A fitted model's guesses for real and hypothetical materials:

amorphous In50Sn21Te17Hf12 oxide
functional: ML-r2SCAN
remark: a learned potential made the glass
total dielectric constant (electronic + ionic): 16.4

non-crystalline Al-C (15 at.% C, balance Al, mass density 2.224 g cm⁻³)
functional: ML-r2SCAN
remark: a learned potential made the glass
total dielectric constant (electronic + ionic): 16.2